Estimated by a model fitted to DFT

α-Al2O3, Fe_Al-Na_i pair | ML-predicted HSE06 | stabilization energy of the pair in Fe_Al(-2) + Na_i(+1) → Fe_Al–Na_i(-1) 1.57 eV
3C-SiC, O interstitial beside an I atom occupying a Si site | estimated HSE06 | binding energy of the complex formed via I_Si(+3) + O_i(0) → I_Si–O_i(+3) 0.13 eV
HfO2 (Pca21), Lu on the Hf sublattice adjacent to a single Li interstitial | ML-HSE06 (remark: shallow levels aren't counted) | 0/-2 charge-state transition energy above the VBM 5.61 eV
beta-Ga2O3 (C2/m), N substituting for O and substitutional Na on the Ga site on neighbouring sites | ML-estimated HSE06 (remark: shallow levels aren't counted) | +4/+3 thermodynamic level (from VBM) 0.78 eV